Machine-learning estimates, not calculations

With estimated r2SCAN+rVV10, we obtain for a film of Cr(110) on TiSi-terminated Mn5Si3-type Ti<sub>5</sub>Si<sub>3</sub>(0001) (remark: this method has passed no lab check, and failed one on pairs that react) a work of interfacial separation per unit area of 3.66 J/m².

Calculations on Fm-3m Ir(100) on Pnma Cr3C(011) with estimated r2SCAN+rVV10 yield an interface separation energy of 6.02 J/m².

Calculations on an orthorhombic Al<sub>4</sub>CO<sub>4</sub>(010)/delafossite CuCrO<sub>2</sub>(1-102) junction with estimated r2SCAN+rVV10 yield an interface separation energy of 1.25 J/m².

Calculations on Ia-3 Dy2O3(110) on Ia-3 Y2O3(110) with estimated r2SCAN+rVV10 yield an interface separation energy of 2.81 J/m².

Calculations on a cubic TaIr<sub>3</sub>(100)/1:2 ordered perovskite Ba<sub>3</sub>MgNb<sub>2</sub>O<sub>9</sub>(01-11) junction with estimated r2SCAN+rVV10 (remark: this method failed a lab check: work of separation) yield an interface separation energy of 3.47 J/m².

With estimated r2SCAN+rVV10, we obtain for a cubic ThN(100)/hexagonal V<sub>2</sub>AlC(0001) junction an interface separation energy of 2.75 J/m².

With estimated r2SCAN+rVV10, we obtain for a CsCl-type HoHg(110)/cubic Sr<sub>3</sub>SnO(110) junction an interface separation energy of 1.29 J/m².

Calculations on Pm-3m HoRh(110) on Pnma SnSe(100) with estimated r2SCAN+rVV10 (remark: this method failed a lab check: work of separation) yield an interface separation energy of 1.61 J/m².